ML estimates for materials that may not exist:

Crystal	Space group	Theory	Remark	Result
NHfRe3Ru(21-30)	P6_3mc	ML-r²SCAN	-	E_surf 2.85 J m-2
4H-SiC covered by a-Zr0.7Tb0.3O1.59N0.18	-	ML-r2SCAN with hybrid band edges	a learned potential made the glass; this method failed a lab check; 4f levels left out	conduction band offset (Zr0.7Tb0.3O1.59N0.18 minus 4H-SiC) 0.08 eV